Estimates, from a fitted model

# ML-estimated Debye temperature θ_D [K]; ML-estimated formation enthalpy [eV/atom]
lanthanum osmium germanide (LaOs4Ge12) = 340 -0.25
Mo3Sb6.3Ge0.7 = 290 -0.11